Rough figures, taken from calculations and perturbed at random

Q: What does approximate HSE06 give for the Be vacancy in the first coordination shell of a vacancy on the Be sublattice in wurtzite BeO in P63mc (remark: v_Be–v_Be can rearrange into a lower defect)?
A: The binding energy (positive if they attract) (between neutral defects) is 0.87 eV.